Rough figures, taken from calculations and perturbed at random.

The approximate HSE06 hybrid DFT binding energy of the complex (neutral defects, positive if bound) for an oxygen divacancy in Cu2O (Pn-3m, No. 224) is about -0.38 eV.
Q: What is the approximate HSE06 hybrid DFT dopant energy at the interface relative to that in bulk In0.5Ga0.5P for Ge replacing Al, Ga or In at the interface of In0.5Al0.5P grown on (001) In0.5Ga0.5P (2D concentration of 1.55×10¹⁴ atoms per cm²)? A: about 0.0 eV.
Evaluating the charge-state transition level (2+/3+) under the CBM for the complex formed by sulfur substituting for oxygen and carbon substituting for oxygen in quartz (SiO2) (P3221, No. 154) (remark: C_O–S_O(+3) may not be converged; the host may rearrange around C_O–S_O(+2)) with approximate HSE06 hybrid DFT gives about 7.3 eV.
The binding energy of the complex (neutral defects, positive if bound) that approximate HSE06 hybrid DFT assigns to the complex formed by gallium substituting for silicon and fluorine substituting for carbon in 4H-SiC is about 4.06 eV.
Evaluating the dopant energy at the interface relative to that in bulk In0.5Ga0.5P for Si in place of Ga or In at the interface of In0.5Ga0.5P on GaAs(001) (0.78×10¹⁴ per cm²) with approximate r2SCAN meta-GGA gives about 0.1 eV.
Approximate r2SCAN meta-GGA predicts the energy of an interstitial at the interface relative to the main interface site for interstitial F at the Si0.5Ge0.5/Si(001) interface (2D concentration of 1.69×10¹⁴ atoms per cm²) (remark: the alloy is an ordered stand-in) to be -0.05 eV.
For reference, the approximate HSE06 (Ansatz, unrelaxed, k points: 2) segregation energy with respect to a bulk site for the boron dopant replacing silicon at film site 8, next to 7 Ti and 1 Si atoms, in sample 1 of an amorphous Ti0.50Si0.50 contact to silicon is -1.67 eV.
For the activation energy for diffusion of Ta migration by the vacancy mechanism in Ti (P63/mmc, hcp, on Ti's site, paired with a vacancy of Ti), approximate r2SCAN meta-GGA yields 3.8 eV.
The value we adopt for the approximate HSE06 with spin–orbit coupling CBM of Al0.4375Ga0.5625As relative to AlAs of AlAs/Ga0.5625Al0.4375As, strained to In0.1875Al0.8125As (001) is 0.20 eV.
The entry for the In2Se3-tet/MgAl2Se4 vdW heterojunction (remark: this method failed a lab check: barrier for holes) records the approximate r²SCAN+rVV10 with HSE06 band edges VBM of MgAl2Se4 relative to In2Se3-tet as 0.10 eV.
When a fluorine interstitial in CaF2 (Fm-3m, No. 225) is treated with approximate r2SCAN meta-GGA, the charge-state transition level (1-/0) referenced to the VBM is 1.39 eV.
The ΦBn that approximate r²SCAN+rVV10 with HSE06 band edges assigns to the AuSn (0001)/BiI3 (0001) interface (remark: this method failed a lab check: a barrier's change between two metals on one substrate) is -0.99 eV.
According to approximate r2SCAN meta-GGA, the segregation energy per point defect for a Σ17(223) grain boundary in Ir with C in hole 3 and N for its roomy atom and P for its tight atom equals -1.48 eV.
The approximate r2SCAN meta-GGA functional places the ΔEm for 3D migration for interstitial phosphorus (P(i)) diffusion in zinc-blende CdTe (F-43m, No. 216, charge state +1) (remark: At the highest saddle the closed shell isn't the lowest electronic state) at 0.61 eV.
Density functional theory with approximate HSE06 with spin–orbit coupling puts the CBM of Ge relative to Si for Si/Ge, strained to Si0.75Ge0.25 (110) at 0.18 eV.
For interstitial molybdenum (Mo(i)) diffusion in anatase TiO2 (I41/amd, No. 141, charge state +6), the approximate HSE06 hybrid DFT ΔEm for 3D migration is 3.3 eV.
Turning to the a-Sc0.6Mg0.4O1.11N0.12–4H-SiC interface (remark: a learned potential made the glass; this method failed a lab check: barrier for electrons), the approximate r²SCAN with hybrid band edges CBM of Sc0.6Mg0.4O1.11N0.12 relative to 4H-SiC amounts to 0.23 eV.
Our approximate HSE06 hybrid DFT estimate of the charge-state transition level (0/1+) under the CBM for oxygen substituting for nitrogen in hexagonal BN is about 1.02 eV.
